ScRh3 on c-BN(110) / ML-r2SCAN with HSE06 band edges (remark: this method failed a lab check) / E_c − E_F at the interface 2.96 eV
rutile IrO2(110) on hexagonal AlN(11-20) / ML-r2SCAN+rVV10 with HSE06 band edges (remark: this method failed a lab check) / E_c − E_F at the interface 3.80 eV
orthorhombic TiSi(001) on tetragonal BaCu2O2(001), lattice match 2 / ML-r2SCAN+rVV10 with HSE06 band edges (remark: this method failed a lab check) / E_c − E_F at the interface 0.45 eV
rhombohedral Al2O3(0001) with a rhombohedral RbLaO2(0001) overlayer / ML-r2SCAN+rVV10 (remark: this method failed a lab check) / work of interfacial separation 0.97 J/m^2